A fitted model's guesses for materials that may not exist:

Calculations on AuLaBa3As4 (space group #11) with ML-r2SCAN meta-GGA yield an energy of formation of -1.30 eV/atom.
Calculations on Bi4Te3S (space group #8) with ML-r2SCAN+rVV10 yield an energy of formation of -0.20 eV/atom.